Surrogate-model predictions

- rhombohedral BaTiF6(01-12)/cubic CdS(110) interface: estimated r2SCAN+rVV10 work of separation 0.36 J/m²
- Cmcm SrSn(111) on Pm-3m Ba3SnO(110): estimated r2SCAN+rVV10 work of separation 0.67 J/m²
- Sr(001) on Sr2TiO4(001) (K2NiF4 structure): estimated r2SCAN+rVV10 (remark: this method failed a lab check: a work of adhesion's change between two substrates) work of separation 0.57 J/m²
- Os(0001) on BaF2(110) (fluorite structure): estimated r2SCAN+rVV10 (remark: this method failed a lab check: a work of adhesion's change between two substrates) work of separation 0.48 J/m²